Estimates for ideal, clean interfaces

At the estimated r2SCAN+rVV10 level, a film of La(001) on ZrO2(001) (tetragonal zirconia structure) (remark: this method failed a lab check: a work of adhesion's change between two substrates) shows a work of separation of 1.6 J/m². At the estimated r2SCAN+rVV10 level, CsCl-type ThTe(111) with a C40 TaGe2(10-11) overlayer shows a work of separation of 2.9 J/m².